Surrogate-model predictions

Co2MnSi(111) deposited on Ga2Te5(100) by ML-estimated r2SCAN+rVV10 (remark: this method failed a lab check: work of separation) => work of separation 2.56 J/m²